- Sr4Al3Sn (Pmm2), (001) slab: ML-r2SCAN meta-GGA work function 2.3 eV
- TiPAl (Cmcm), (010) surface: ML-r2SCAN meta-GGA work function 4.1 eV
- Ca3Ni4P4 (Immm), (011) surface: ML-r2SCAN+rVV10 work function 2.7 eV
- La2Co3Si (R-3m), (11-23) slab: ML-r2SCAN meta-GGA work function 2.8 eV
- Cu2In2Sn (I4/mmm), (101) slab: ML-r2SCAN meta-GGA work function 4.3 eV
- La5MgS8 (I-4), (121) slab: ML-r2SCAN meta-GGA work function 2.9 eV
- Ba5P9 (Fdd2), (011) slab: ML-r2SCAN+rVV10 work function 3.2 eV
- Ca4Pt3Ag (R-3m), (0001) slab: ML-r2SCAN meta-GGA work function 2.9 eV
- Tb2Ni2Zn (Immm), (121) slab: ML-r2SCAN+rVV10 work function 3.4 eV
- PtY3 (Pm-3m), (111) slab: ML-r2SCAN meta-GGA work function 3.3 eV
- Hf2VAs2 (P4/mbm), (201) slab: ML-r2SCAN meta-GGA work function 3.9 eV
- Co3Be5 (Cmmm), (110) slab: ML-r2SCAN meta-GGA work function 4.6 eV